crystal, symmetry, case, theory, ionization potential [eV]
MnSr2B2S3O4, C2, (10-1) surface, ML-r2SCAN meta-GGA, 5.34